Estimates from a network trained on simulations for materials that may not exist:

MnPSb2O8 in Cmmm by ML-r²SCAN+U => hole eff. mass 3 m₀
WSc2O6 in P212121, Dy-on-Sc substitution by ML-HSE06 (remark: further charges may be stable; 4f levels left out) => (+1/0) donor level above the valence band 0.8 eV
CuSi in Immm, (011) surface by ML-r2SCAN => work function φ 4.6 eV
InWO4Br in C2/m by ML-r2SCAN => electron effective mass m* 2.0 m₀
Hg2MgSe3 in Aea2, temperature: 300 by ML-r²SCAN+rVV10 => mean κ_lat at 300 K with no phonon–isotope scattering (r2SCAN phonon BTE) 0.4 W/m·K
VNbHg2O6 in P1 by ML-r2SCAN => incompressibility 56 GPa
orthorhombic PdF4(100)/triclinic HfZrO4(001) [baddeleyite (001)] by ML-r²SCAN+rVV10 with HSE06 band edges => VBO (film relative to the substrate) -0.8 eV
InTa2B2 in P4/mbm, (301) slab by ML-PBEsol => work function φ 4.2 eV